Estimates, from a fitted model

For each compound: ML-estimated longitudinal sound velocity [km/s]; ML-estimated Debye temperature θ_D [K]; ML-estimated thermal conductivity [W/(cm K)]; ML-estimated bulk modulus [GPa]; ML-estimated indentation hardness [GPa]
LuNi0.87Pt0.13Sb 4.40 310 0.0338 108 6.4